Cs9Y12Al27Sn6Ge2 (R-3); ML-r²SCAN; interband part of Im ε(ω) at a photon energy of 0.5 eV 31.7
Y5Ga2Ir6RhN4 (P31m); ML-r²SCAN; interband part of Im ε(ω) at a photon energy of 0.5 eV 58
SmTiGa4 (I-4m2); ML-r²SCAN; interband part of Im ε(ω) at a photon energy of 0.5 eV 40.2
TiRu4Al3 (Pmmm, #47); ML-r²SCAN; interband part of Im ε(ω) at a photon energy of 0.5 eV 66
GeNb2O5 (P1, #1); ML-r²SCAN; interband part of Im ε(ω) at a photon energy of 0.5 eV 4.11
H2Fe (I4/mmm); ML-r²SCAN; interband part of Im ε(ω) at a photon energy of 0.5 eV 16.7
Ba9Sr2Ag8Bi3 (C2/m, #12); ML-r2SCAN+rVV10; interband part of Im ε(ω) at a photon energy of 0.5 eV 26.2
ordered Si0.6Sn0.4 (Fdd2, #43); ML-r²SCAN; interband part of Im ε(ω) at a photon energy of 0.5 eV 7.4
Na16Ca3Mg2Al3Rh3 (Cmcm, #63); ML-r²SCAN; interband part of Im ε(ω) at a photon energy of 0.5 eV 89
VY2B4 (Immm, #71); ML-r²SCAN; interband part of Im ε(ω) at a photon energy of 0.5 eV 32.1
ThZr5Ni2 (P2_1/m, #11); ML-r²SCAN; interband part of Im ε(ω) at a photon energy of 0.5 eV 108
Hf7SnTe2 (I4/mmm, #139); ML-r²SCAN; interband part of Im ε(ω) at a photon energy of 0.5 eV 54
Ti2WGa2 (P4/mbm, #127); ML-r²SCAN; interband part of Im ε(ω) at a photon energy of 0.5 eV 44.9
CaNi3Sn2 (C2/m, #12); ML-r²SCAN; interband part of Im ε(ω) at a photon energy of 0.5 eV 76
Ca24LaAlSn6Au8 (P4/mmm, #123); ML-r²SCAN; interband part of Im ε(ω) at a photon energy of 0.5 eV 31.8
Ca2Ga3Sn5 (P-4m2, #115); ML-r²SCAN; interband part of Im ε(ω) at a photon energy of 0.5 eV 60
LaSb3 (C2/m); ML-r2SCAN+rVV10; interband part of Im ε(ω) at a photon energy of 0.5 eV 33.4
Ba2NiAl2 (C2/m); ML-r2SCAN+rVV10; interband part of Im ε(ω) at a photon energy of 0.5 eV 52
LaAuGa (Imm2, #44); ML-r²SCAN; interband part of Im ε(ω) at a photon energy of 0.5 eV 38.6
Sc3ICd4 (P4/mmm); ML-r²SCAN; interband part of Im ε(ω) at a photon energy of 0.5 eV 45.3
La9In4Cu6Ir (Pm, #6); ML-r²SCAN; interband part of Im ε(ω) at a photon energy of 0.5 eV 73
Ba5C4 (C2/m, #12); ML-r²SCAN; interband part of Im ε(ω) at a photon energy of 0.5 eV 24.0
YAg2Sn5Te8 (I4/mmm, #139); ML-r²SCAN; interband part of Im ε(ω) at a photon energy of 0.5 eV 20.3
LaNiPd11 (C2/m); ML-r²SCAN; interband part of Im ε(ω) at a photon energy of 0.5 eV 98